Estimates, from a fitted model

# ML-estimated volume per atom [Å^3]
Co<sub>3</sub>Ge<sub>3</sub>O<sub>13</sub>W<sub>2</sub>, 11.34
ZrAsSe, 20.0
Ba2PH4F13, 12.59
Ba<sub>3</sub>O<sub>11</sub>P<sub>2</sub>Tl<sub>2</sub>, 15.26
Rb<sub>0.1</sub>K<sub>1.9</sub>GaAs<sub>2</sub>, 30.2
Gd5Eu5Ag12Fe4Si6, 20.6
F<sub>24</sub>Fe<sub>3</sub>Li<sub>3</sub>Mn<sub>3</sub>Tl<sub>2</sub>, 12.99
Cl<sub>2</sub>CoO<sub>10</sub>, 14.70
MnSiC5Cl2.7O5F0.3, 19.88
CrPt2, 14.40
BeNi<sub>2</sub>, 9.52
Na4LaCe3Se8, 27.8
C<sub>6</sub>GeN<sub>6</sub>Rb<sub>2</sub>, 20.3
Ca<sub>3</sub>H<sub>10</sub>O<sub>20</sub>P<sub>4</sub>Zn<sub>2</sub>, 9.93
Li2FeH2Cl5O, 17.65
B<sub>3</sub>GdMg<sub>4</sub>O<sub>10</sub>, 10.18